At the ML-HSE06 level, amorphous Ge23Si11Se66 (remark: a learned potential made the glass) shows a predicted bandgap without tail states of 2.34 eV.
According to ML-HSE06, melt-quenched amorphous silicon yttrium titanium oxide (Si0.53Y0.4Ti0.07O1.8) (remark: a learned potential made the glass) has a predicted E_g including tail states of 4.84 eV.
At the ML-r2SCAN level, amorphous Si85Ta15 oxynitride with 9% N (remark: a learned potential made the glass) shows a predicted E_g including tail states of 3.05 eV.
At the ML-r2SCAN+D3 level, melt-quenched amorphous As-S-Ge-Se (25 at.% S, 18 at.% Ge and 16 at.% Se, balance As) (remark: a learned potential made the glass) shows a predicted bandgap without tail states of 1.60 eV.
At the ML-r2SCAN level, melt-quenched amorphous SiMgON (34.3 at.% Si, 2.2 at.% Mg, 48.9 at.% O and 14.6 at.% N) (remark: a learned potential made the glass) shows a predicted E_g including tail states of 3.85 eV.
According to ML-r2SCAN, melt-quenched amorphous Si-Ti-O (cation ratio Si:Ti = 70:30) (remark: a learned potential made the glass) has a predicted E_g including tail states of 3.52 eV.
At the ML-r2SCAN level, melt-quenched amorphous aluminum lanthanum silicon oxide (Al0.42La0.35Si0.23O1.615) (remark: a learned potential made the glass) shows a predicted E_g including tail states of 4.32 eV.
According to ML-HSE06, melt-quenched amorphous As-Ge-Te-Si-Se (26 at.% Ge, 25 at.% Te, 10 at.% Si and 10 at.% Se, balance As) (remark: a learned potential made the glass) has a predicted bandgap without tail states of 1.52 eV.
According to ML-r2SCAN, melt-quenched amorphous MgSiON (30.6 at.% Mg, 13.8 at.% Si, 50.6 at.% O and 5 at.% N) (remark: a learned potential made the glass) has a predicted E_g including tail states of 3.37 eV.
According to ML-r2SCAN, amorphous Ge91Sr9 oxide (remark: a learned potential made the glass) has a predicted E_g including tail states of 3.49 eV.
According to ML-r2SCAN, melt-quenched amorphous strontium aluminum tantalum silicon oxide (Sr0.33Al0.3Ta0.23Si0.14O1.635) (remark: a learned potential made the glass) has a predicted E_g including tail states of 4.17 eV.
According to ML-r2SCAN, melt-quenched amorphous SiScON (31.6 at.% Si, 3.5 at.% Sc, 57.8 at.% O and 7.1 at.% N) (remark: a learned potential made the glass) has a predicted E_g including tail states of 3.76 eV.
According to ML-HSE06, melt-quenched amorphous silicon strontium aluminum tantalum oxide (Si0.38Sr0.36Al0.19Ta0.07O1.58) (remark: a learned potential made the glass) has a predicted E_g including tail states of 5.38 eV.
At the ML-r2SCAN+D3 level, amorphous Sn8Se71Te21 (remark: a learned potential made the glass) shows a predicted bandgap without tail states of 1.20 eV.
According to ML-HSE06, melt-quenched amorphous Se-Sb-Si (16 at.% Sb and 6 at.% Si, balance Se) (remark: a learned potential made the glass) has a predicted bandgap without tail states of 1.76 eV.
At the ML-HSE06 level, melt-quenched amorphous Te-Ge-S-As (30 at.% Ge, 15 at.% S and 7 at.% As, balance Te) (remark: a learned potential made the glass) shows a predicted bandgap without tail states of 1.44 eV.
At the ML-r2SCAN level, melt-quenched amorphous GeTaON (26.4 at.% Ge, 8.3 at.% Ta, 48.3 at.% O and 17 at.% N) (remark: a learned potential made the glass) shows a predicted E_g including tail states of 2.62 eV.
At the ML-r2SCAN level, melt-quenched amorphous YSiON (22.1 at.% Y, 18.8 at.% Si, 36.1 at.% O and 23.1 at.% N) (remark: a learned potential made the glass) shows a predicted E_g including tail states of 3.32 eV.
According to ML-HSE06, melt-quenched amorphous SiAlSrON (20.1 at.% Si, 14 at.% Al, 3.8 at.% Sr, 56.5 at.% O and 5.6 at.% N) (remark: a learned potential made the glass) has a predicted E_g including tail states of 4.85 eV.
According to ML-r2SCAN, amorphous Ta50Si25Al19Ti6 oxide (remark: a learned potential made the glass) has a predicted E_g including tail states of 3.50 eV.
According to ML-r2SCAN, amorphous Si58Mg26La16 oxynitride with 9% N (remark: a learned potential made the glass) has a predicted E_g including tail states of 3.77 eV.
According to ML-r2SCAN+D3, amorphous Al28Sb36Te29Se7 (remark: a learned potential made the glass) has a predicted bandgap without tail states of 1.34 eV.
According to ML-HSE06, amorphous Sc52Si43Ti5 oxynitride with 15% N (remark: a learned potential made the glass) has a predicted E_g including tail states of 4.14 eV.
According to ML-r2SCAN, melt-quenched amorphous yttrium silicon tantalum oxide (Y0.44Si0.29Ta0.27O1.915) (remark: a learned potential made the glass) has a predicted E_g including tail states of 4.10 eV.
According to ML-r2SCAN, melt-quenched amorphous SiTaON (21.3 at.% Si, 11.5 at.% Ta, 59.2 at.% O and 8.1 at.% N) (remark: a learned potential made the glass) has a predicted E_g including tail states of 2.94 eV.
According to ML-HSE06, melt-quenched amorphous SiTaAlON (19.7 at.% Si, 11.7 at.% Ta, 5.1 at.% Al, 38.1 at.% O and 25.4 at.% N) (remark: a learned potential made the glass) has a predicted E_g including tail states of 3.36 eV.
According to ML-HSE06, melt-quenched amorphous lanthanum tantalum aluminum silicon oxide (La0.39Ta0.31Al0.2Si0.1O1.86) (remark: a learned potential made the glass) has a predicted E_g including tail states of 5.24 eV.
At the ML-r2SCAN level, amorphous Si80Mg20 oxynitride with 30% N (remark: a learned potential made the glass) shows a predicted E_g including tail states of 3.57 eV.
At the ML-r2SCAN level, melt-quenched amorphous silicon aluminum yttrium oxide (Si0.69Al0.18Y0.13O1.845) (remark: a learned potential made the glass) shows a predicted E_g including tail states of 4.75 eV.
According to ML-HSE06, amorphous Sr45As41Ta14 oxide (remark: a learned potential made the glass) has a predicted E_g including tail states of 4.83 eV.
At the ML-r2SCAN+D3 level, melt-quenched amorphous Te-Si-Ge-S (24 at.% Si, 23 at.% Ge and 11 at.% S, balance Te) (remark: a learned potential made the glass) shows a predicted bandgap without tail states of 1.28 eV.
At the ML-r2SCAN level, amorphous Si45Y34Sr21 oxide (remark: a learned potential made the glass) shows a predicted E_g including tail states of 4.47 eV.